Machine-learning estimates, not calculations

Crystal  Symmetry  System  Method  E_bind for neutral defects (isolated defects minus complex) [eV]
HfO2  Pca21  Sn on Hf's site next to interstitial F  estimated DFT-HSE06  0.08
4H-SiC  P63mc  F on C's site next to In on Si's site  ML-DFT-HSE06  4.26